# Surrogate-model predictions for possibly hypothetical materials (not simulated directly)

* Ta$_6$W$_5$Sn$_2$ (space group I4/mmm, tetragonal): ML-DFT (r2SCAN) solar absorptance α$_s$ (opaque) 42.4 %
* Mg$_2$Cu$_3$Sb$_4$Pd$_{13}$ (space group P4/mmm, tetragonal): ML-DFT (r2SCAN) solar absorptance α$_s$ (opaque) 36.2 %
* CoGe4Sb3SeO3 (space group P21/m): ML-r2SCAN+rVV10 solar absorptance α$_s$ (opaque) 57.6 %
* Rh$_2$TaSn (space group Cmcm, orthorhombic): ML-DFT (r2SCAN) solar absorptance α$_s$ (opaque) 46.9 %